Estimates, from a fitted model

Each compound, then its ML-estimated heat of formation [eV per atom]
SnCl4 (tin tetrachloride) | -1.1
GdCoO3 | -2.6
Fe3GaCs6Sb3As3 | -0.48
RbSb3 (I4/mcm) | -0.24
Cu12AlBa3S12 | -0.9
Cr2CoRh4Se10 | -0.53
Te0.75Ti0.25H1.5 | -0.15
Fe6TiSi2Ge2 | -0.37
W4O11 | -2.2
GaTa | -0.29
AsPd | -0.40
Au3V5 (I4/mcm, No. 140) | -0.07
ScPt0.94Au0.06 | -1.1
TaBr4 (tantalum tetrabromide) | -1.0
Ca3P2O6 | -3.1
AlNa3O3 | -2.4
Be0.17Mg0.83O | -3.1
Mn3In | -0.04
Fe2EuCl8 (P2/c, No. 13) | -1.5
TeO(As2O7) (C2/m) | -1.3
Sb3IS4 | -0.29
KB(SeO4)2 | -1.3
Ni16Nb6Ge7 | -0.43
Fe2.7Co0.3O4 | -1.7